Machine-learning estimates for possibly hypothetical materials (not first-principles results):

ScMgZrZn [P4mm] by ML-r2SCAN -> unscreened free-carrier plasma energy ħω_p 2.74 eV
Y4HfNi3Bi9 [P-3m1, No. 164] by ML-r2SCAN+rVV10 -> unscreened free-carrier plasma energy ħω_p 3.46 eV
Ca3Sm2In2Ge3Rh2 [Imm2] by ML-r2SCAN -> unscreened free-carrier plasma energy ħω_p 2.80 eV
La3Ta5Cu8B3Au4 [P-3m1, No. 164] by ML-r2SCAN -> unscreened free-carrier plasma energy ħω_p 2.88 eV
Nb3V3As3NO2 [P63mc, No. 186] by ML-r2SCAN -> unscreened free-carrier plasma energy ħω_p 1.90 eV
Y4MgNi5 [P4/mmm, No. 123] by ML-r2SCAN -> unscreened free-carrier plasma energy ħω_p 4.90 eV
MgRh2Al [P4/mmm, No. 123] by ML-r2SCAN -> unscreened free-carrier plasma energy ħω_p 6.02 eV
ScGaAl [Imma, No. 74] by ML-r2SCAN -> unscreened free-carrier plasma energy ħω_p 3.95 eV
Sc2Pd5Zn5 [C2/m, No. 12] by ML-r2SCAN -> unscreened free-carrier plasma energy ħω_p 4.20 eV
Pd8Al2Ir [I-4m2] by ML-r2SCAN -> unscreened free-carrier plasma energy ħω_p 3.08 eV
BaPd13 [Fm-3c, No. 226] by ML-r2SCAN -> unscreened free-carrier plasma energy ħω_p 3.48 eV
CaZn11Ga [C2/m, No. 12] by ML-r2SCAN -> unscreened free-carrier plasma energy ħω_p 5.97 eV
NiRhGa [P-3m1, No. 164] by ML-r2SCAN -> unscreened free-carrier plasma energy ħω_p 4.10 eV
LaSmC [P3m1, No. 156] by ML-r2SCAN+rVV10 -> unscreened free-carrier plasma energy ħω_p 2.98 eV
LaAg2Zn4 [I4/mmm, No. 139] by ML-r2SCAN -> unscreened free-carrier plasma energy ħω_p 4.74 eV
Ba2MgIn3Si4 [P4mm] by ML-r2SCAN -> unscreened free-carrier plasma energy ħω_p 4.35 eV